# Approximate values from a learned model for possibly hypothetical materials

formula, symmetry, theory, result
La6ScGeAu2, P4mm, ML-r2SCAN, reflectance (633 nm) 63 %
strontium lanthanum yttrium oxide Sr2LaYO6, P2_1/c, ML-r2SCAN, electron density of states mass 4 m_e